Surrogate-model predictions

monoclinic BaBiO3 (111) with a cubic SrS (100) overlayer / ML-estimated r2SCAN+rVV10 / separation work: 0.78 J/m^2
GeO2 (0001) (quartz structure)/Ag (001) interface / ML-estimated r2SCAN+rVV10 (remark: this method failed a lab check: a work of adhesion's change between two substrates) / ideal work of separation (W_sep): 0.48 J/m^2